a-La0.42Si0.4Ge0.18O1.79 by ML-r2SCAN+rVV10 (remark: a learned potential made the glass) -> Young's modulus 74 GPa
a-Ge0.03Sb0.18Se0.79 by ML-r2SCAN+rVV10 (remark: a learned potential made the glass) -> Young's modulus 15.8 GPa
amorphous Ni75P16B9 by ML-r²SCAN (remark: a learned potential made the glass; the modulus is about 15% above a fully relaxed glass's) -> Young's modulus 122 GPa
amorphous Co0.61Ta0.22B0.17 alloy by ML-r²SCAN (remark: a learned potential made the glass; the modulus is about 15% above a fully relaxed glass's) -> Young's modulus 192 GPa